Please note that all values here are machine-learned estimates of the indicated method's results, not actual calculations or measurements. Some random noise has been added.

Within the ML-predicted DFT-HSE06 approximation, the binding energy of the complex for neutral defects (positive means attraction) for Mn at an interstitial site next to Na at an interstitial site in HfZrO₄ (Pc, alloy in an ordered configuration) takes the value about 1.34 eV.
System: Cl on P's site next to Li on In's site in zinc-blende InP (F-43m); functional: ML-predicted DFT-HSE06; binding energy (positive if they attract) (between neutral defects): 2.3 eV.
For the Sb_W-Mo_W complex in 2H-tungsten diselenide (#194), ML-predicted DFT-HSE06 gives the pair binding energy (positive means attraction) for neutral defects as 0.30 eV.
For a vacancy of O next to interstitial Zr in ZrSiO4 (I41/amd), the binding energy Eb (> 0 is attractive) for neutral pair from neutral constituents at the ML-predicted DFT-HSE06 level of theory is about 2.8 eV.
Checked the ML-predicted DFT-HSE06 binding energy (> 0 is attractive) for neutral pair from neutral constituents for the Ag–Bi complex (Ag(i)–Bi(O)) in ferroelectric orthorhombic hafnium oxide and got 3.8 eV.
We consider a complex of a manganese interstitial and a ruthenium interstitial in cubic AsB (F-43m), for which the ML-predicted DFT-HSE06 pair binding energy for neutral defects (positive if bound) is about 1.3 eV.
ML-predicted DFT-HSE06 predicts the binding energy Eb for neutral defects (positive means attraction) for the vacancy-carbon pair (V_W–C_i) in 2H-tungsten disulfide to be 1.9 eV.
If ML-predicted DFT-HSE06 is used for the La_Cu–Nb_Cu center in Cu2O (Pn-3m), the resulting binding energy E_b (neutral defects, positive means attraction) is 1.4 eV.
Here the Eb (neutral pair from neutral constituents, positive if bound) for Cr on In's site next to Te on P's site in zinc-blende InP (F-43m) is given by ML-predicted DFT-HSE06 as 0.19 eV.
For the binding energy (positive if they attract) (between neutral defects) for Bi_O–v_O in Hf1 O4 Zr1 (Pc, monoclinic, ordered mixed crystal), the ML-predicted DFT-HSE06 value is 3.6 eV.
ML-predicted DFT-HSE06 puts the binding energy (positive if they attract) (between neutral defects) for a pair made of antimony replacing carbon and vanadium replacing silicon in 3C-silicon carbide at 0.58 eV.
Property: binding energy (positive if they attract) (between neutral defects); system: the Cl-Te pair (Cl_i–Te_O) in rutile GeO2; ML-predicted DFT-HSE06 value: about 0.3 eV.
Note that the ML-predicted DFT-HSE06 complex binding energy for neutral pair from neutral constituents (isolated defects minus complex) for a vacancy–selenium defect pair (V$_{\mathrm{O}}$–Se$_{\mathrm{O}}$) in anatase TiO$_2$ (I4$_1$/amd, tetragonal) is 0.8 eV.
Next is a Mn–vacancy defect pair (Mn_i–V_Si) in 4H-silicon carbide (P6_3mc, #186), where ML-predicted DFT-HSE06 puts the E_bind for neutral defects (positive if bound) at 8.61 eV.
For a system consisting of Mn on La's site next to Pt on La's site in hexagonal La2O3 (P-3m1), the ML-predicted DFT-HSE06 complex binding energy (> 0 is attractive) for neutral pair from neutral constituents is about 0.5 eV.
The short answer is that the ML-predicted DFT-HSE06 binding energy Eb (neutral pair from neutral constituents, isolated defects minus complex) for interstitial Al next to interstitial H in Cu2O (Pn-3m) is 2.3 eV.
For one Nb atom adsorbed on the sheet with Bi on the Se sublattice as its nearest neighbour in WSe2 monolayer, the binding energy (neutral pair relative to its separate neutral parts, positive if bound) expected from ML-predicted DFT-HSE06 is about 1.1 eV.
ML-predicted DFT-HSE06 puts the binding energy (positive if they attract) (between neutral defects) for the vacancy-cadmium pair (V_Zr–Cd_Zr) in monoclinic zirconium oxide at 1.12 eV.
